Estimates for ideal, clean interfaces

crystal	theory	remark	work of separation [J/m^2]
antifluorite-type Li2O(110) covered by Co(0001)	surrogate r2SCAN+rVV10	this method failed a lab check: a work of adhesion's change between two substrates	1.31
F-43m HoAuSn(110) on P213 RuGe(110)	surrogate r2SCAN+rVV10	-	2.88
cubic FeCo(110) with a cubic ScPt3(111) overlayer	surrogate r2SCAN+rVV10	-	3.84
tetragonal Cu2CdGeSe4(001) with a rhombohedral NaN3(01-12) overlayer	surrogate r2SCAN+rVV10	-	0.31
Pm-3m VRh3(111) on P42/mnm TiO2(101)	surrogate r2SCAN+rVV10	this method failed a lab check: work of separation	2.23
P-6m2 WN(0001) on P63/mmc Be(10-11)	surrogate r2SCAN+rVV10	-	5.51
cubic MgO(100) with an orthorhombic BaCeO3(001) overlayer	surrogate r2SCAN+rVV10	-	0.81
W(110) on O-ended PtCoO2(0001) (delafossite structure)	surrogate r2SCAN+rVV10	this method has passed no lab check, and failed one on pairs that react	4.21
orthorhombic BaI2(101) with a hexagonal WN(10-10) overlayer	surrogate r2SCAN+rVV10	this method failed a lab check: work of separation	0.4
trigonal HfTe2(0001) with a hexagonal NbN(10-10) overlayer	surrogate r2SCAN+rVV10	-	0.43
cubic TiIr3(110) with a hexagonal Mo2GaC(0001) overlayer	surrogate r2SCAN+rVV10	-	5.85
rhombohedral KYS2(10-14) with a hexagonal Zr2InN(0001) overlayer	surrogate r2SCAN+rVV10	this method failed a lab check: work of separation	1.24
hexagonal Pd2Ge(11-21) with a tetragonal TaRu(101) overlayer	surrogate r2SCAN+rVV10	-	3.63
Pd(111) on ZrSi2(001) (C49 structure)	surrogate r2SCAN+rVV10	this method has passed no lab check, and failed one on pairs that react	4.33
W(110) (Pm-3n) with a cubic CoGa(110) overlayer	surrogate r2SCAN+rVV10	-	4.5
cubic Na(100) with a hexagonal NbB2(10-11) overlayer	surrogate r2SCAN+rVV10	-	1.17
Fd-3m SrPd2(100) on Pnma CaSnO3(010)	surrogate r2SCAN+rVV10	this method failed a lab check: work of separation	2
orthorhombic ScAlO3(100) with a rhombohedral AlF3(11-20) overlayer	surrogate r2SCAN+rVV10	-	1.39
rhombohedral InF3(10-14) with a tetragonal HfSiS(001) overlayer	surrogate r2SCAN+rVV10	this method failed a lab check: work of separation	1.31
cubic Mo3Ga(100) with a cubic Ag(110) overlayer	surrogate r2SCAN+rVV10	-	2.87
tetragonal BaZrN2(001) with an orthorhombic LaLuO3(100) overlayer	surrogate r2SCAN+rVV10	-	0.78
rhombohedral TlErS2(0001) with a hexagonal VB2(10-11) overlayer	surrogate r2SCAN+rVV10	this method failed a lab check: work of separation	0.51
orthorhombic CaCl2(100) with a hexagonal Y5Si3(10-10) overlayer	surrogate r2SCAN+rVV10	this method failed a lab check: work of separation	0.9
orthorhombic InGaN2(010) [wurtzite (10-10)] with a tetragonal Sn(100) overlayer	surrogate r2SCAN+rVV10	this method failed a lab check: work of separation	1.75